Estimated by a model fitted to DFT

When the W interstitial in charge state +3 in HfO2 (polar orthorhombic) is calculated with ML-predicted r2SCAN, the energy barrier for diffusion (excluding formation) is 2.86 eV.
We ran ML-predicted HSE06 on In(Si) diffusing via V(Si) with charge -2 in 4H-SiC and found that its hopping barrier for long-range diffusion is 3.67 eV.
When Fe on Ga's site next to Fe on Ga's site in β-Ga2O3 in C2/m is calculated with ML-HSE06, the binding energy of the pair in charge state 0 is 0.1 eV.